- As2P4S9 (space group R3c): ML-hybrid DFT (HSE06) electronic dielectric constant 4.86
- HfFe2Ge (space group Fm-3m), temperature: 300: ML-r²SCAN+rVV10 isotopically pure average lattice thermal conductivity at room temperature (r2SCAN, BTE) 28.7 W/m-K
- tungsten(111) contact to 1L-TiS3: ML-r²SCAN+rVV10 with HSE06 band edges (remark: this method failed a lab check) φ_Bn 0.06 eV
- Rb5CsTe3 (space group Pnma), V_Te defect: ML-r²SCAN+rVV10 with HSE06 band edges (remark: further charges may be stable) (0/−1) defect level above the top of the valence band 2.89 eV
- a-SiO2/a-HfO2 (oxide layer: 75% Ra + 25% La): ML-DFT (r2SCAN) (remark: a learned potential made the glass; this method failed a lab check; the HfO2 is largely crystalline) ΔV_T -1.025 V
- Al4Rh2Ba (space group P4/mmm): ML-DFT (r2SCAN) estimated bandgap energy 0.00 eV
- amorphous SiAlSrON (26.6 at.% Si, 7 at.% Al, 3.3 at.% Sr, 54.8 at.% O and 8.2 at.% N): ML-DFT (r2SCAN) (remark: a learned potential made the glass) energy of formation -2.71 eV per atom
- amorphous indium silicon yttrium oxide (In0.88Si0.08Y0.04O1.54): ML-r²SCAN+rVV10 (remark: a learned potential made the glass) Young's modulus E 105 GPa
- In2BiTeAu6 (space group Cm): ML-r²SCAN+rVV10 bulk modulus B 74 GPa
- InKSe2 (space group R-3m): ML-r²SCAN and r²SCAN+rVV10 electronic dielectric constant 6.01
- MoLa2 (space group P6/mmm): ML-DFT (LDA) shear modulus of elasticity 20.5 GPa
- CaCu6Au6 (space group Immm): ML-DFT (r2SCAN) estimated bandgap energy 0.00 eV